Crystal & Functional & Remark & E$_{form}$ [eV/atom] \\
\hline
amorphous SnO$_{2}$-Ga$_{2}$O$_{3}$-SiO$_{2}$ (molar ratio 76.2:10.5:13.3) & ML-r2SCAN+rVV10 & a learned potential made the glass & -1.91 \\
amorphous Al$_{2}$O$_{3}$-HfO$_{2}$-BaO (molar ratio 37.9:45.5:16.6) & ML-r2SCAN+rVV10 & a learned potential made the glass & -3.43 \\
amorphous C64Cu16Y11Ti9 & ML-DFT-r2SCAN & a learned potential made the glass & -0.03 \\
amorphous ZnO-In$_{2}$O$_{3}$-SiO$_{2}$-GeO$_{2}$ (molar ratio 36.3:17:33.9:12.9) & ML-r2SCAN+rVV10 & a learned potential made the glass & -2.12 \\
amorphous Ni$_{44}$As$_{32}$In$_{24}$ & ML-r2SCAN+rVV10 & a learned potential made the glass & -0.16 \\
amorphous Sb69S31 & ML-r2SCAN+rVV10 & a learned potential made the glass & -0.02 \\
amorphous Ga$_{2}$O$_{3}$-SiO$_{2}$-SrO-ZrO$_{2}$ (molar ratio 24.2:42.2:24.8:8.7) & ML-r2SCAN+rVV10 & a learned potential made the glass & -2.75 \\
amorphous Mg11Sb4La85 & ML-r2SCAN+rVV10 & a learned potential made the glass & -0.08 \\